Estimated by a model fitted to DFT

crystal & system & method & migration barrier [eV] \\
\hline
β-Si3N4 & O atom at an interstitial site, q = +2 & ML-estimated r2SCAN & 1.29 \\